Crystal  Symmetry  System  Theory  Remark  Result
amorphous SiO2/HfO2 with an oxide layer of 75% Rb and 25% Ba  -  -  ML-r2SCAN  a learned potential made the glass; this method failed a lab check; the HfO2 is largely crystalline  threshold voltage shift ΔV$_{th}$ -2.05 V
Mn2CrNpO6  Cm  neutral Np vacancy, Np-rich  ML-r2SCAN+U  -  formation energy E$_{f}$ 9.5 eV
Zr(0001) on BeO(10−10) (wurtzite structure)  -  -  ML-r2SCAN+rVV10  this method failed a lab check  work of separation W$_{sep}$ 1.3 J/m2
CaP$_{2}$F$_{12}$  P$\bar{1}$  -  ML-GW (G0W0 from r2SCAN)  -  predicted band gap 11.3 eV
Ga$_{0.6875}$Al$_{0.3125}$Sb–InP$_{0.3125}$As$_{0.6875}$ heterointerface, (001) orientation, at the in-plane lattice constant of In$_{0.125}$Al$_{0.875}$As  -  -  ML-HSE06 with spin–orbit coupling  this method failed a lab check  CBM of InAs$_{0.6875}$P$_{0.3125}$ relative to Al$_{0.3125}$Ga$_{0.6875}$Sb -0.7 eV
CNGS  P321  P$_{\mathrm{Si}}$ defect  ML-r2SCAN with HSE06 band edges  further charges may be stable  (+/0) donor level above the valence band 4.5 eV
LaY$_{0.25}$Sc$_{0.75}$O$_{3}$–Pb$_{0.5}$Ba$_{0.5}$ZrO$_{3}$ heterointerface, (001) orientation, at the in-plane lattice constant of KTaO$_{3}$  -  -  an ML model of a dielectric-dependent hybrid with spin–orbit coupling  this method failed a lab check  CBM of Ba$_{0.5}$Pb$_{0.5}$ZrO$_{3}$ relative to LaSc$_{0.75}$Y$_{0.25}$O$_{3}$ -1.8 eV
Ba7SnTi6S21  P-1  -  ML-r2SCAN  -  bulk modulus B$_{0}$ 42 GPa
Hf3WN6  P1  interstitial N  ML-HSE06  further charges may be stable  (0/-) acceptor level above the valence band 1.4 eV
Zr3Ni2Al7  R-3m  -  ML-r2SCAN  -  plasma frequency 2.9 eV
Mg$_{8}$TiBe$_{3}$Cu$_{36}$  Cm  -  ML-r2SCAN  -  predicted band gap 0.0 eV
Sc$_{2}$Nb$_{6}$Cr$_{3}$Cu$_{12}$O$_{36}$  P$\bar{1}$  -  ML-r2SCAN+U  -  formation energy -2.0 eV/atom
Ba16Zr8TiSn7O48  Fm-3m  -  ML-r2SCAN+U  -  G 99 GPa
Sr6Ag3Ge5  Cm  -  ML-r2SCAN  -  formation energy -0.6 eV/atom
ordered Hf$_{0.25}$Ti$_{0.75}$  P6/mmm  single Hf ↔ Ti site swap, charge: 0  ML-r2SCAN  -  swap energy ΔE$_{swap}$ for two nearby atoms 0.4 eV
Lu2SiO5  Pnma  -  ML-r2SCAN, quasi-harmonic to first order  -  mean linear thermal expansion coefficient at 300 K from r2SCAN 5 10⁻⁶/K
Zr$_{3}$Si$_{2}$/O-terminated diamond (100) stack  -  -  ML-r2SCAN with HSE06 band edges  this method failed a lab check  n-type Schottky barrier height 3.2 eV
crystalline Hf3MoN4 on amorphous ZrO2 with 7 O/nm² between them  -  -  ML-r2SCAN  a learned potential made the glass; this method failed a lab check  effective metal work function 4.5 eV
CsAg$_{5}$Te$_{3}$  P4$_{2}$/mnm  I$_{\mathrm{Te}}$ defect, in the growth environment that most promotes this defect  ML-r2SCAN+rVV10 with HSE06 band edges  further charges may be stable  ΔH$_{f}$ (E$_{F}$ = E$_{VBM}$ + E$_{g}$/2) 0.8 eV
CaZn(CN2)2  R-3m  -  ML-HSE06  -  predicted band gap 4.5 eV
KCu$_{2}$Pd$_{2}$Te$_{3}$  P4mm  -  ML-r2SCAN  -  formation energy -0.4 eV/atom
amorphous La55Ta45 oxynitride with 50% N  -  -  ML-r2SCAN  a learned potential made the glass  zero-frequency dielectric constant 25
VN on GaP(110)  -  -  ML-r2SCAN  -  specific interfacial energy 1.1 J/m2
MgMn$_{5}$Sn(PO$_{4}$)$_{6}$  P1  -  ML-r2SCAN+U  -  bulk modulus B$_{0}$ 97 GPa
MgPd$_{3}$Au$_{7}$  Cm  -  ML-PBEsol  -  predicted band gap 0.0 eV
Ge$_{2}$H$_{22}$C$_{9}$N$_{4}$Cl$_{2}$O$_{3}$  P$\bar{1}$  -  ML-HSE06  -  predicted band gap 5.4 eV
In$_{0.3125}$Al$_{0.3125}$Ga$_{0.375}$P–In$_{0.375}$Al$_{0.375}$Ga$_{0.25}$P heterointerface, (001) orientation, at the in-plane lattice constant of GaAs  -  -  ML-HSE06 with spin–orbit coupling  this method failed a lab check  CBM of In$_{0.375}$Al$_{0.375}$Ga$_{0.25}$P relative to In$_{0.3125}$Al$_{0.3125}$Ga$_{0.375}$P 0.0 eV
ZrAsTe  Immm  -  ML-r2SCAN  -  bulk modulus B$_{0}$ 84 GPa
Sn2SiSe6  C2/c  -  ML-r2SCAN+rVV10  -  isotopically pure average lattice thermal conductivity at 300 K (r2SCAN, BTE) 0.5 W m-1 K-1
Rb$_{2}$Zn$_{3}$YF$_{12}$  R$\bar{3}$m  -  ML-HSE06  -  predicted band gap 0.0 eV
Ge$_{12}$H$_{21}$NO$_{2}$  P$\bar{1}$  -  ML-HSE06  -  predicted band gap 3.0 eV
film of AuCu3-type TmIn$_{3}$ (110) on α-B$_{6}$O (01$\bar{1}$2)  -  -  ML-r2SCAN+rVV10 with HSE06 band edges  this method failed a lab check; 4f levels left out  n-type Schottky barrier height 1.0 eV